These calculated values have been blurred a little, so none is exact.

[approximate HSE] The (-1/0) defect level above the top of the valence band for Mg on Zr's site next to Sc on Zr's site in monoclinic ZrO2 (P21/c) (remark: the host may rearrange around Mg_Zr–Sc_Zr(0)) is about 0.82 eV.
When a Mg–C defect pair (Mg_Zr–C_O) in baddeleyite (ZrO₂) (remark: the host may rearrange around C_O–Mg_Zr(+6); C_O–Mg_Zr(+6) may not be converged) is treated with approximate HSE, the (+4/+6) defect level above the top of the valence band is 0.3 eV.
Property: (-4/-2) defect level above the top of the valence band; system: a H–Ge defect pair (Hᵢ–Ge_Y) in cubic Y₂O₃ (remark: some electrons of Ge_Y–H_i(-4) may be the host's own); approximate r²SCAN value: about 4.96 eV.
For reference, the approximate r²SCAN (-1/0) defect level above the top of the valence band for a N–Mg defect pair (N_O–Mg_Zn) in wurtzite ZnO is 0.4 eV.
Here the (+1/+2) defect level above the top of the valence band for C on Al's site next to Ga on Al's site in alpha-Al2O3 (R-3c) is given by approximate HSE as about 0.66 eV.
Evaluating the (+2/+4) defect level above the top of the valence band for a N–Li defect pair (N_O–Li_Zn) in wurtzite ZnO (P6₃mc, No. 186) (remark: the host may rearrange around Li_Zn–N_O(+4); the host may rearrange around Li_Zn–N_O(+2)) with approximate PBE0 gives about 0.9 eV.
Using approximate PBE0, we find that the (0/+2) defect level above the top of the valence band for interstitial H next to interstitial H in BN (F-43m) is 2.17 eV.
Approximate HSE predicts the (+3/+4) defect level above the top of the valence band for a C–B defect pair (C_N–B_Ga) in hexagonal GaN (remark: B_Ga–C_N(+4) has rearranged away from the named sites; B_Ga–C_N(+3) has rearranged away from the named sites) to be about 0.3 eV.
At the approximate PBE0 level, the (0/+1) defect level above the top of the valence band for an Y–Be defect pair (Y_Al–Be_Al) in wurtzite AlN (P6₃mc, No. 186) (remark: the host may rearrange around Be_Al–Y_Al(+1)) is 0.9 eV.
The short answer is that the approximate r²SCAN (0/+1) defect level above the top of the valence band for F on O's site next to N on O's site in β-Ga2O3 (C2/m) is about 0.68 eV.
The approximate HSE (-6/-2) defect level above the top of the valence band for a Ta–F defect pair (Ta_Hf–F_O) in ordered Hf₀.₅Zr₀.₅O₂ (Pc, No. 7, long-range-ordered alloy) (remark: F_O–Ta_Hf(-6) may not be converged; some electrons of F_O–Ta_Hf(-6) may be the host's own) is about 5.6 eV.
